Machine-learning estimates, not calculations

zinc-blende ZnS, Hf in place of one Zn atom paired with In in place of one Zn atom
functional: surrogate HSE06
binding energy (positive if they attract) (Hf_Zn(0) + In_Zn(+1) → Hf_Zn–In_Zn(+1)): 0.24 eV

diamond cubic Si in Fd-3m, nearest-neighbour pair of Se occupying one Si site and Mg on the Si sublattice
functional: ML-estimated HSE06
pair binding energy at total charge 0: 2.58 eV

monoclinic HfO2, P-on-Hf substitution and an interstitial Li atom on neighbouring sites
functional: surrogate HSE06
remark: shallow levels aren't counted
transition level below conduction band (+2/0): 1.88 eV

zircon, ZrSiO4, complex of substitutional Ti on the Si sublattice and the O vacancy
functional: ML-estimated HSE06
complex binding energy, Ti_Si(-1) + v_O(-1) → Ti_Si–v_O(-2): 0.95 eV

SiGe, ordered as zinc blende (the real alloy is random), N occupying one Ge site in the first coordination shell of one Pt atom in place of a host Ge atom
functional: estimated HSE06
charge-conserving binding energy for N_Ge(0) + Pt_Ge(-1) → N_Ge–Pt_Ge(-1): 0.75 eV

cubic CeO2, H_i-Mn_i complex
functional: ML-HSE06
binding energy (positive if they attract) (between neutral defects): 0.76 eV

zinc-blende ZnSe, nearest-neighbour pair of C on the Zn sublattice and the N_Se substitutional defect
functional: ML-predicted HSE06
binding energy (positive if they attract) (C_Zn(0) + N_Se(-1) → C_Zn–N_Se(-1)): 0.84 eV

4H-SiC, Mn_C-Ti_Si pair
functional: ML-predicted HSE06
binding energy of the complex formed via Mn_C(-1) + Ti_Si(0) → Mn_C–Ti_Si(-1): 0.89 eV

sapphire (Al2O3), nearest-neighbor pair of a F atom at an interstitial site and Ti at an Al site
functional: surrogate HSE06
remark: shallow levels aren't counted
ε(+1/0) measured down from the conduction band edge: 7.03 eV

alpha-GaN, complex of substitutional arsenic on the gallium sublattice and magnesium in place of one gallium atom
functional: surrogate HSE06
binding energy of the complex formed via As_Ga(0) + Mg_Ga(-1) → As_Ga–Mg_Ga(-1): 0.19 eV

In0.5Ga0.5As, with In and Ga in alternate (001) planes (the real alloy is mostly random), B in place of one Ga atom paired with Si in place of one Ga atom
functional: estimated HSE06
binding energy for all-neutral constituents: -0.05 eV

monoclinic ZrO2 in P21/c, Sc_Zr-Ni_i pair
functional: ML-predicted HSE06
remark: shallow levels aren't counted
thermodynamic +2/+1 level above the valence band: 1.18 eV

β-Si3N4, Ti-on-Si substitution with the Sc_Si substitutional defect as its nearest neighbour
functional: ML-predicted HSE06
binding energy (positive if they attract) (Sc_Si(-1) + Ti_Si(-1) → Sc_Si–Ti_Si(-2)): -0.57 eV

GaSb-I, vanadium in an interstitial position next to gallium-site magnesium
functional: estimated HSE06 hybrid DFT
binding energy (positive means attraction) for neutral pair from neutral constituents: 1.07 eV

alpha-quartz SiO2 in P3221, Y on Si's site next to a vacancy of Si
functional: ML-predicted HSE06
charge-conserving binding energy for Y_Si(+1) + v_Si(0) → Y_Si–v_Si(+1): 4.04 eV

bixbyite Y2O3, interstitial As atom with charge +1
functional: ML-r2SCAN
hopping barrier for long-range diffusion: 1.11 eV